Task: estimate the ML-r2SCAN result for CrZr4O8 (P3m1).
Answer: plasma frequency 1.2 eV

Task: estimate the ML-r2SCAN result for Mn2Pt3In2 (C2/m).
Answer: plasma frequency 4.3 eV

Q: What does ML-r2SCAN give for Mg3CuFe2 (P4/mmm)?
A: The plasma frequency is 4.8 eV.

Q: What does ML-r2SCAN give for Sn3Zr13 (Amm2)?
A: The plasma frequency is 2.4 eV.

Q: What does ML-r2SCAN give for TiNb4C4N (P4mm)?
A: The plasma energy ħω_p (r2SCAN) is 6.0 eV.

Task: estimate the ML-r2SCAN, from the Fermi surface result for TiW (Pm-3m).
Answer: average Drude plasma frequency 8.0 eV

Q: What does ML-r2SCAN give for BaSr3Mg8 (R3m)?
A: The plasma energy ħω_p (r2SCAN) is 3.6 eV.

Task: estimate the ML-r2SCAN result for Sr2Zr10Si9Ag2Ge4 (I-4m2).
Answer: plasma frequency 2.4 eV

Task: estimate the ML-r2SCAN result for Ti10Ga3Sb3 (P-62m).
Answer: plasma frequency 2.1 eV

Q: What does ML-r2SCAN give for Ba2N2At (C2/c)?
A: The plasma frequency is 1.2 eV.

Q: What does ML-r2SCAN give for hexagonal Y3Ge5 (P-62c)?
A: The plasma frequency is 2.9 eV.

Q: What does ML-r2SCAN give for BiW2Se6 (C2/c)?
A: The plasma frequency is 1.4 eV.